Machine-learning estimates, not calculations

P-3m1 ZrTe2(0001) on Fddd Ag2SO4(001) by ML-r2SCAN+rVV10 (remark: this method failed a lab check: work of separation) → ideal work of separation 0.4 J m-2
cubic TiRu(110) grown on cubic Mo₃Si(110) by ML-r2SCAN+rVV10 → ideal work of separation 4.6 J m-2
hexagonal Cr₂AlC(0001) grown on rhombohedral Al₂O₃(0001) by ML-r2SCAN+rVV10 (remark: this method failed a lab check: work of separation) → ideal work of separation 2.3 J m-2
hexagonal Pt₂Si₃(0001) grown on cubic YB₆(111) by ML-r2SCAN+rVV10 → ideal work of separation 2.1 J m-2